Task: estimate the ML-r²SCAN+rVV10 and HSE06 result for IrH3CAsO5 in #2.
Answer: highest longitudinal-optic (LO) polar mode frequency 3287 1/cm

Task: estimate the ML-r²SCAN result for the (10-14) surface of AgYN6 in #148 (from the bulk band edges).
Answer: electron affinity (EA) 3.07 eV

Task: estimate the ML-r²SCAN result for Mg3Si2Ni8Ir4 in #229.
Answer: Poisson coefficient 0.320

Task: estimate the ML-r²SCAN result for CuMg2(PO4)2 in P-1.
Answer: fractional change in magnetic moment per fractional change in volume 0.02

Q: What does ML-r²SCAN give for the (0001) surface of GaSiSe in R-3m?
A: The estimated surface electronic gap is 1.23 eV.

Q: What does ML-r²SCAN give for Na4UO5 in #87?
A: The lower limit of lattice thermal conductivity is 1.05 W/(m·K).

Q: What does ML-r²SCAN give for Ti2SnO5 in Pbam?
A: The cohesive energy is 6.14 eV atom⁻¹.

Task: estimate the ML-r²SCAN+rVV10 result for a face-centered cubic platinum (100)/Mn5Si3-type pentatitanium trisilicide (10-10) junction, coincidence cell 3.
Answer: V_CPD 1.99 eV

Q: What does ML-r²SCAN give for Sr3RuIrO6 in #123?
A: The magnon bandwidth is 233 meV.

Task: estimate the ML-r²SCAN result for Na3Cd4Bi3Se2S8 in P21/c.
Answer: pressure derivative of the band gap -7 meV/GPa

Q: What does ML-HSE06 give for Ba6Mg2O in #14?
A: The density ρ is 3.65 g/cm^3.

Q: What does ML-r²SCAN give for MgFe3Co in #189?
A: The interband contribution to ε2 at 2 eV is 18.5.